Machine-learning estimates, not calculations

## Pt (111) on an InTaO4 (010) substrate
ML-predicted r2SCAN+rVV10 results
remark: this method failed a lab check: a work of adhesion's change between two substrates
work of separation: 1.31 J/m2

## SrTl (111) on top of Li (111)
ML-predicted r2SCAN+rVV10 results
work of separation: 1.33 J/m2

## Ni3Se2 (10-11) on top of LaOBr (001)
ML-predicted r2SCAN+rVV10 results
remark: this method failed a lab check: work of separation
work of separation: 0.61 J/m2

## GdScO3 (100) on top of AlSb (110)
ML-predicted r2SCAN+rVV10 results
work of separation: 1.09 J/m2

## R-3m SrCN2(01-12) on P213 RuSi(110)
ML-predicted r2SCAN+rVV10 results
work of separation: 0.94 J/m2

## TiAl3 (101) on top of CdBr2 (0001)
ML-predicted r2SCAN+rVV10 results
remark: this method failed a lab check: work of separation
work of separation: 0.38 J/m2

## Fm-3m Rh(100) on R-3m Y2C(10-14)
ML-predicted r2SCAN+rVV10 results
work of separation: 3.8 J/m2

## Fe (110) on a ZrSi (111) substrate
ML-predicted r2SCAN+rVV10 results
remark: this method has passed no lab check, and failed one on pairs that react
work of separation: 3.67 J/m2

## BaMoO4 (112) on top of SrO (100)
ML-predicted r2SCAN+rVV10 results
work of separation: 0.45 J/m2

## HfRu (111) on top of Ti (0001)
ML-predicted r2SCAN+rVV10 results
work of separation: 5.16 J/m2

## In (101) on top of ErMg (100)
ML-predicted r2SCAN+rVV10 results
work of separation: 2.29 J/m2

## Fd-3m LaRu2(110) on Fd-3m HfMo2(110)
ML-predicted r2SCAN+rVV10 results
work of separation: 5.55 J/m2

## Fm-3m ErAs(100) on R-3m CdCN2(11-20)
ML-predicted r2SCAN+rVV10 results
remark: this method failed a lab check: work of separation
work of separation: 0.9 J/m2

## CoSi (111) on top of 4H SiC (0001)B
ML-predicted r2SCAN+rVV10 results
remark: this method failed a lab check: work of separation
work of separation: 3.97 J/m2

## Cu (111) on top of BiOI (001)
ML-predicted r2SCAN+rVV10 results
remark: this method failed a lab check: work of separation
work of separation: 0.45 J/m2

## P42/mnm IrO2(100) on I41/amd Sn(100)
ML-predicted r2SCAN+rVV10 results
work of separation: 2.18 J/m2

## NiSi2 (110) on top of Ca2SnO4 (101)
ML-predicted r2SCAN+rVV10 results
remark: this method failed a lab check: work of separation
work of separation: 1.51 J/m2

## Ni3S2 (01-12) on top of Si (100)
ML-predicted r2SCAN+rVV10 results
remark: this method failed a lab check: work of separation
work of separation: 2.76 J/m2

## Cu (111) on top of YNiSb (110)
ML-predicted r2SCAN+rVV10 results
remark: this method failed a lab check: work of separation
work of separation: 2.34 J/m2

## Pm-3m LaSn3(100) on I41/amd MoB(001)
ML-predicted r2SCAN+rVV10 results
work of separation: 2.4 J/m2

## F-43m GaAs(111)A on R-3m RbSmS2(0001)
ML-predicted r2SCAN+rVV10 results
work of separation: 0.28 J/m2

## LaBi (100) on top of ZnSiO3 (110)
ML-predicted r2SCAN+rVV10 results
remark: this method failed a lab check: work of separation
work of separation: 1.15 J/m2

## Pd7Se4 (010) on top of Ti2AlC (0001)
ML-predicted r2SCAN+rVV10 results
work of separation: 4.19 J/m2

## Pt (111) on top of Mo5Ge3 (101)
ML-predicted r2SCAN+rVV10 results
work of separation: 4.39 J/m2

## ZnO (0001)B on top of SrZnO2 (001)
ML-predicted r2SCAN+rVV10 results
work of separation: 1.81 J/m2

## TiC (100) on top of Sm2O2S (0001)
ML-predicted r2SCAN+rVV10 results
remark: this method failed a lab check: work of separation
work of separation: 1.05 J/m2

## Pm-3m VIr3(110) on P2/c YTaO4(010)
ML-predicted r2SCAN+rVV10 results
remark: this method failed a lab check: work of separation
work of separation: 1.37 J/m2

## Ti3AlN (110) on top of Nb3Si (110)
ML-predicted r2SCAN+rVV10 results
work of separation: 4.33 J/m2

## V3Si (110) on top of MoSe2 (0001)
ML-predicted r2SCAN+rVV10 results
remark: this method failed a lab check: work of separation
work of separation: 1.52 J/m2

## Ag (111) on top of hexagonal Co (0001)
ML-predicted r2SCAN+rVV10 results
work of separation: 2.64 J/m2

## Ba3P4 (110) on top of LaP (100)
ML-predicted r2SCAN+rVV10 results
work of separation: 0.72 J/m2

## LaMg (110) on top of Ti (10-11)
ML-predicted r2SCAN+rVV10 results
work of separation: 2.48 J/m2